According to ML-r²SCAN+rVV10, amorphous 89TeO2·11TiO2 (remark: a learned potential made the glass) has a Young's modulus of elasticity of 48.3 GPa.

At the ML-r²SCAN+rVV10 level, amorphous Hf74P26 oxide (remark: a learned potential made the glass) shows a Young's modulus of elasticity of 108 GPa.

At the ML-r²SCAN+rVV10 level, amorphous Sr62Hf28Ti10 oxide (remark: a learned potential made the glass) shows a Young's modulus of elasticity of 71 GPa.

According to ML-r²SCAN+rVV10, Si0.59La0.22Zr0.19OxNy glass (N/(N+O) = 0.34) (remark: a learned potential made the glass) has a Young's modulus of elasticity of 109 GPa.

At the ML-r²SCAN+rVV10 level, a-Ge33As31Se36 (remark: a learned potential made the glass) shows a Young's modulus of elasticity of 29.4 GPa.

At the ML-r²SCAN+rVV10 level, amorphous 90.7SiO2·9.3Nb2O5 (remark: a learned potential made the glass) shows a Young's modulus of elasticity of 61 GPa.

According to ML-r²SCAN+rVV10, a-Si22N20O10H48 (mass density 2.362 g cm⁻³) (remark: a learned potential made the glass) has a Young's modulus of elasticity of 95 GPa.

According to ML-r²SCAN+rVV10, amorphous 89SiO2·11HfO2 (remark: a learned potential made the glass) has a Young's modulus of elasticity of 69 GPa.